Values estimated by a neural network for known or invented materials (not calculations)

ML-hybrid DFT (HSE06) run on NdAgCl4 (001) surface (P4/nbm), from the bulk band edges (remark: 4f levels left out) finished: ionization potential = 7.78 eV
ML-r2SCAN+U run on ThV4O12 (311) surface (Pbcn), from the bulk band edges finished: ionization potential = 8.77 eV
ML-hybrid DFT (HSE06) run on SiPH6C2Cl3 (C2/c), (131) surface, from the bulk band edges finished: ionization potential = 7.28 eV
ML-r2SCAN+rVV10 run on NaInTe2 (101) surface (Ibam), from the bulk band edges finished: ionization potential = 5.31 eV
ML-r2SCAN+rVV10 run on MgBeTe2 (001) surface (P-4m2), from the bulk band edges finished: ionization potential = 5.61 eV
ML-r2SCAN+U run on BaCrReO6 (P312), (0001) surface, from the bulk band edges finished: ionization potential = 2.82 eV
ML-DFT (r2SCAN) run on AlH3SiCO3 (R-3), (0001) surface, from the bulk band edges finished: ionization potential = 6.21 eV
ML-DFT (r2SCAN) run on Sr2Si4SnO11 (130) surface (I4), from the bulk band edges finished: ionization potential = 6.15 eV
ML-hybrid DFT (HSE06) run on EuSb3O9 (Cmcm), (100) surface, from the bulk band edges finished: ionization potential = 8.88 eV
ML-hybrid DFT (HSE06) run on Cu8Pd3Pt9O32 (C2/m), (100) surface, from the bulk band edges finished: ionization potential = 7.02 eV
ML-DFT (r2SCAN) run on Pr2O2Po (P-3m1), (01-11) surface, from the bulk band edges (remark: 4f levels left out) finished: ionization potential = 3.99 eV
ML-DFT (r2SCAN) run on TbHf2SeIO7 (20-1) surface (P21), from the bulk band edges (remark: 4f levels left out) finished: ionization potential = 6.21 eV
ML-hybrid DFT (HSE06) run on Sr2LaSbO6 (10-1) surface (P21/c), from the bulk band edges finished: ionization potential = 6.44 eV
ML-r2SCAN+rVV10 run on MgBe2(PO4)2 (11-21) surface (P-3c1), from the bulk band edges finished: ionization potential = 8.64 eV
ML-hybrid DFT (HSE06) run on ZnSO4·H2O (C2/c), (010) surface, from the bulk band edges finished: ionization potential = 9.33 eV
ML-hybrid DFT (HSE06) run on S9H7ClCuN3O2 (103) surface (P-1), from the bulk band edges finished: ionization potential = 6.19 eV